Compound & Space group & Functional & Result \\
\hline
intermetallic Y6Mg3Ni2Au18 & Pm, monoclinic & ML-r2SCAN & abs. cross section per particle volume (small sphere in water, 400–700 nm) 22.1 μm²/μm³ \\
MnFe2Si2 (manganese iron silicide) & I4/mmm, tetragonal & ML-r2SCAN & interband part of Im ε(ω) at a photon energy of 1.5 eV 23.1 \\